Machine-learning estimates for known or invented materials:

| Compound | Symmetry | System | Functional | Remark | Result |
|---|---|---|---|---|---|
| Au$_4$CaSb | F$\bar{4}$3m | - | ML-r2SCAN | - | free-carrier plasma frequency 3.67 eV |
| Hf$_3$O$_8$Zr | P$\bar{1}$ | magnesium interstitial defect | an ML model of the study of a defect (r2SCAN, against HSE06's band edges, with one trapped carrier's self-interaction removed) | further charges may be stable | energy of formation of the defect with the Fermi energy at the gap centre, in the growth limit that favours it 0.03 eV |
| Re(10$\bar{1}$0)/ML MoSi$_2$N$_4$ | - | - | ML-r2SCAN+rVV10 with HSE06 band edges | this method failed a lab check | n-type SBH 0.23 eV |
| amorphous Y39Ti28Nb19Si14 oxide | - | - | ML-r2SCAN with HSE06's shift | a learned potential made the glass; this method failed a lab check | predicted E$_g$ (Tauc) 4.42 eV |
| Pa-3 SrN2O6(100) on P6/mmm Li3N(11-20), fit 2 | - | - | ML-r2SCAN+rVV10 with HSE06 band edges | - | band offset VBM(SrN$_2$O$_6$) − VBM(Li$_3$N) -4.51 eV |
| CuO$_4$W | C2/c | - | ML-HSE06 | - | high-frequency dielectric constant ε$_∞$ 4.18 |
| CaCoO$_4$Rh(101) | Pnma | - | ML-r2SCAN | - | surface energy σ 1.70 J/m² |
| AlAu$_3$Co$_6$Pd$_{18}$Si$_4$ | Pm$\bar{3}$m | - | ML-r2SCAN | - | formation energy per atom -0.29 eV atom⁻¹ |
| Bi$_8$Sb$_5$Se$_{15}$Te$_2$ | P1 | - | ML-r2SCAN+rVV10 | - | formation energy per atom -0.29 eV atom⁻¹ |
| CaMg$_7$O$_8$ | P6$_3$/mmc | - | ML-r2SCAN | - | K$_0$ 151 GPa |
| glassy (SiO$_2$)$_{0.612}$(CaO)$_{0.295}$(La$_2$O$_3$)$_{0.066}$(Na$_2$O)$_{0.027}$ | - | - | ML-r2SCAN+rVV10 | a learned potential made the glass | ρ 3.21 g/cm^3 |
| SiO$_2$(001) [I$\bar{4}$2d] covered by KBr(100) [Fm$\bar{3}$m] | - | - | ML-r2SCAN+rVV10 | this method failed a lab check | interface separation energy 0.92 J/m² |
| PdAuIn | Ibam | - | ML-HSE06 | - | predicted E$_g$ 0.00 eV |
| glassy (SiO$_2$)$_{0.542}$(Al$_2$O$_3$)$_{0.13}$(CaO)$_{0.169}$(GeO$_2$)$_{0.158}$ | - | - | ML-r2SCAN+rVV10 | a learned potential made the glass | Young's modulus E 72 GPa |
| glassy Si$_{0.85}$Ba$_{0.15}$O$_{0.537}$N$_{0.876}$ | - | - | ML-r2SCAN+rVV10 | a learned potential made the glass | Young's modulus E 129 GPa |
| amorphous Y2O3–SiO2 (51.5 mol% Y2O3, 48.5 mol% SiO2) | - | - | ML-r2SCAN with HSE06's shift | a learned potential made the glass; this method failed a lab check | predicted E$_g$ (Tauc) 5.88 eV |
| HfTi2Ta | P4/mmm | - | ML-r2SCAN | - | formation energy per atom 0.09 eV atom⁻¹ |
| Si0.9375Ge0.03125Sn0.03125/AlAs0.625Sb0.375 on GaAs(001) | - | - | ML-HSE06 + SOC | this method failed a lab check | band offset VBM(Si$_{0.9375}$Ge$_{0.03125}$Sn$_{0.03125}$) − VBM(AlAs$_{0.625}$Sb$_{0.375}$) -0.14 eV |
| Ag2Bi4O7 | I-42m | Ag migration by the vacancy mechanism, charge: 2, path: the easiest | ML-HSE06 on a learned potential's paths | - | migration energy 0.59 eV |
| amorphous Hf46Ta28Si26 oxide | - | - | ML-r2SCAN+rVV10 | a learned potential made the glass | E$_{form}$ -3.29 eV atom⁻¹ |
| Pd$_2$Pt$_9$Rh(101) | P4/mmm | - | ML-r2SCAN | - | electron work function 5.19 eV |
| glassy (HfO$_2$)$_{0.749}$(SrO)$_{0.182}$(Lu$_2$O$_3$)$_{0.07}$ | - | - | ML-r2SCAN+rVV10 | a learned potential made the glass | Young's modulus E 121 GPa |
| Al$_4$MgO$_8$Sr | P2$_1$/m | - | ML-r2SCAN | - | high-frequency dielectric constant ε$_∞$ 2.89 |
| Cd$_4$SnTe$_5$ | R3m | copper-on-cadmium substitution, growth conditions giving the lowest defect formation energy | ML-r2SCAN with HSE06 band edges | further charges may be stable | formation energy ΔE$_f$ with the Fermi level at the center of the bandgap -0.06 eV |